4H-SiC covered by Si0.7Zn0.3O1.24N0.31 by ML-r²SCAN with hybrid band edges (remark: a learned potential made the glass; this method failed a lab check) → ΔEc (barrier for electrons) 1.30 eV
amorphous Ni0.8Si0.2O1.2 on Si by ML-r²SCAN with hybrid band edges (remark: a learned potential made the glass; this method failed a lab check) → ΔEc (barrier for electrons) 1.44 eV
4H-SiC covered by V2Ti2O9 by ML-r²SCAN with hybrid band edges (remark: a learned potential made the glass; this method failed a lab check) → ΔEc (barrier for electrons) -0.33 eV
GaN covered by Ta0.7Ti0.3O2.35 by ML-r²SCAN with hybrid band edges (remark: a learned potential made the glass; this method failed a lab check) → ΔEc (barrier for electrons) 1.03 eV
amorphous Ga0.9Nb0.1O1.6 on monolayer MoSe2 by ML-r²SCAN with hybrid band edges (remark: a learned potential made the glass; this method failed a lab check) → ΔEc (barrier for electrons) 0.02 eV
1L MoS2 covered by Hf0.9Al0.1O1.95 by ML-r²SCAN with hybrid band edges (remark: a learned potential made the glass; this method failed a lab check) → ΔEc (barrier for electrons) 2.35 eV
Si covered by Nb0.5Y0.5O1.71N0.19 by ML-r²SCAN with hybrid band edges (remark: a learned potential made the glass; this method failed a lab check) → ΔEc (barrier for electrons) 0.54 eV
InGaP2 covered by La0.6Zr0.4O1.7 by ML-r²SCAN with hybrid band edges (remark: a learned potential made the glass; this method failed a lab check) → ΔEc (barrier for electrons) 1.84 eV
Ge covered by B0.9Mg0.1O1.45 by ML-r²SCAN with hybrid band edges (remark: a learned potential made the glass; this method failed a lab check) → ΔEc (barrier for electrons) 4.75 eV
4H-SiC covered by Pr0.7Si0.3ON0.43 by ML-r²SCAN with hybrid band edges (remark: a learned potential made the glass; this method failed a lab check; 4f levels left out) → ΔEc (barrier for electrons) 0.52 eV
4H-SiC covered by Ga0.5Sc0.5O1.09N0.27 by ML-r²SCAN with hybrid band edges (remark: a learned potential made the glass; this method failed a lab check) → ΔEc (barrier for electrons) -0.15 eV
GaN covered by Dy0.9Be0.1O1.45 by ML-r²SCAN with hybrid band edges (remark: a learned potential made the glass; this method failed a lab check; 4f levels left out) → ΔEc (barrier for electrons) 1.37 eV
4H-SiC covered by Nb0.6Pr0.4O1.8N0.2 by ML-r²SCAN with hybrid band edges (remark: a learned potential made the glass; this method failed a lab check; 4f levels left out) → ΔEc (barrier for electrons) -0.39 eV
GaN covered by Sr0.5Ti0.5O0.91P0.39 by ML-r²SCAN with hybrid band edges (remark: a learned potential made the glass; this method failed a lab check) → ΔEc (barrier for electrons) 1.31 eV
GaN covered by Be0.9Ga0.1O0.64N0.27 by ML-r²SCAN with hybrid band edges (remark: a learned potential made the glass; this method failed a lab check) → ΔEc (barrier for electrons) 2.27 eV
SiGe3 covered by Hf0.8In0.2O1.9 by ML-r²SCAN with hybrid band edges (remark: a learned potential made the glass; this method failed a lab check) → ΔEc (barrier for electrons) 1.56 eV
SiGe covered by Sr0.6Hf0.4O1.4 by ML-r²SCAN with hybrid band edges (remark: a learned potential made the glass; this method failed a lab check) → ΔEc (barrier for electrons) 1.84 eV
4H-SiC covered by Nd0.7Hf0.3O1.65 by ML-r²SCAN with hybrid band edges (remark: a learned potential made the glass; this method failed a lab check; 4f levels left out) → ΔEc (barrier for electrons) 0.16 eV
GaSb covered by Zn0.6Dy0.4O0.87N0.22 by ML-r²SCAN with hybrid band edges (remark: a learned potential made the glass; this method failed a lab check; 4f levels left out) → ΔEc (barrier for electrons) 0.71 eV
GaN covered by Ta2Si2O9 by ML-r²SCAN with hybrid band edges (remark: a learned potential made the glass; this method failed a lab check) → ΔEc (barrier for electrons) 1.94 eV
Ga2AsP covered by Hf0.8Si0.2O1.45N0.36 by ML-r²SCAN with hybrid band edges (remark: a learned potential made the glass; this method failed a lab check) → ΔEc (barrier for electrons) 1.51 eV
4H-SiC covered by Hf0.9Sn0.1O2 by ML-r²SCAN with hybrid band edges (remark: a learned potential made the glass; this method failed a lab check) → ΔEc (barrier for electrons) 0.47 eV
SiGe covered by Hf0.6Sc0.4O1.8 by ML-r²SCAN with hybrid band edges (remark: a learned potential made the glass; this method failed a lab check) → ΔEc (barrier for electrons) 2.05 eV
1L WSe2 covered by Nb0.8Si0.2O2.4 by ML-r²SCAN with hybrid band edges (remark: a learned potential made the glass; this method failed a lab check) → ΔEc (barrier for electrons) -0.42 eV